Neural-network predictions (not simulated directly):

ML-r2SCAN run on ordered Mg0.25Zn0.75S [I-42m] finished: largest longitudinal piezoelectric stress constant = 0.2 C/m2
ML-r2SCAN run on GeO8Ti3 [I-42m] finished: largest longitudinal piezoelectric stress constant = 2.4 C/m2
ML-r2SCAN+rVV10 and r2SCAN run on O5SeTa [P1] finished: largest longitudinal piezoelectric stress constant = 1.2 C/m2
ML-r2SCAN run on ordered Na1.2Li0.8MgTe2 [Cmc2_1] finished: largest longitudinal piezoelectric stress constant = 0.2 C/m2
ML-r2SCAN and HSE06 run on NbO6SnV [P4_2nm] finished: largest longitudinal piezoelectric stress constant = 0.4 C/m2
ML-r2SCAN run on PbAl2O4 [Ama2] finished: largest longitudinal piezoelectric stress constant = 0.9 C/m2
ML-r2SCAN run on Pb4Zn3F14 [P-62m] finished: largest longitudinal piezoelectric stress constant = 0.8 C/m2
ML-r2SCAN run on CaN2Zr [Pna2_1] finished: largest longitudinal piezoelectric stress constant = 2.2 C/m2